1. intermetallic Ti6PtSn (Amm2, no. 38): ML-DFT-r2SCAN longitudinal sound speed 5.1 km/s
2. intermetallic HfZr6Ti2 (Cm, no. 8): ML-DFT-r2SCAN resistivity times mean free path along best axis 14 ×10⁻¹⁶ Ω m²
3. intermetallic ZnRhPtCu (F-43m, no. 216): ML-DFT-r2SCAN reflectance (450 nm) 55 %
4. ordered Ni3Al0.5Ga0.5 (P4/mmm, no. 123): ML-DFT-r2SCAN magnetisation 0.27 T
5. Bi2V3LaIO11 (P-1, no. 2): ML-DFT-r2SCAN vibrational free energy (298 K) 24 meV/atom
6. Be4Sb2Te3 (P-4m2, no. 115): ML-DFT-r2SCAN hydrostatic bulk modulus 55 GPa
7. calcium platinum gold germanide (Ca2Pt4AuGe3) (P-4m2, no. 115): ML-DFT-r2SCAN daylight through a 10 nm film 36 %
8. strontium selenide (SrSe) (Fm-3m, no. 225), at a temperature of 300 K: ML-r2SCAN+rVV10 tunnelling percent of conductivity 0
9. indium tin selenide (In4SnSe7) (Pc, no. 7), Se-on-In antisite defect (SeIn), growth conditions most conducive to defect formation: ML-r2SCAN+rVV10 with HSE06 band edges (remark: further charges may be stable) formation energy with Fermi level at valence band top (charge -1) 2.3 eV
10. strontium nickel iridium oxide (Sr2NiIrO6) (P2_1/c, no. 14): ML-r2SCAN+U volume 12 Å³ per atom
11. silver titanium fluoride (Ag3TiF8) (C222, no. 21): ML-DFT-r2SCAN Young's modulus 18 GPa
12. Au3Cu3MnTaS8 (P-4m2, no. 115): ML-DFT-r2SCAN electron polaron mass 1.4 m_e
13. Ti4GeTe8 (F-43m): ML-DFT-r2SCAN interband ε2 (0.75 eV) 18
14. Ru4Cu3Tl2AlMg4 (I-42m, no. 121): ML-DFT-r2SCAN cohesive energy 3.7 eV/atom
15. lithium tungsten oxide (Li2W2O7) (P-1, no. 2), N on the O site (NO): ML-DFT-HSE06 (remark: further charges may be stable) transition level below conduction band (0/-1) 2.8 eV
16. lanthanum ruthenium arsenide (LaRu4As12) (Im-3, no. 204): ML-DFT-r2SCAN sunlight absorbed by an opaque piece 56 %
17. intermetallic Ba2Ni2In (P4/mbm, no. 127): ML-DFT-r2SCAN states at the Fermi level 0.71 per eV per atom
18. intermetallic SrAgNbAl2 (I-4m2, no. 119): ML-DFT-r2SCAN resistivity times mean free path along worst axis 35 ×10⁻¹⁶ Ω m²
19. PdOF2 (P3_121, no. 152): ML-r2SCAN+rVV10 predicted least direct gap 0.8 eV
20. intermetallic Y4RhZr12 (Im-3m, no. 229): ML-DFT-r2SCAN bulk over shear modulus 2.5
21. melt-quenched amorphous Fe0.6Al0.29Zr0.11: ML-DFT-r2SCAN (remark: a learned potential made the glass) mean bond length 2.70 Å
22. C5H8O5Ca (Cmc21): ML-r2SCAN+rVV10 shifted to the HSE06 gap Abbe number 63
23. CuC3P3H4Cl (P-1, no. 2): ML-r2SCAN+rVV10 minimum lattice thermal conductivity 0.9 W/(m K)
24. manganese iridium ruthenium oxide (Mn2IrRuO2) (P4/mmm, no. 123): ML-r2SCAN+rVV10 cohesive energy 5.5 eV/atom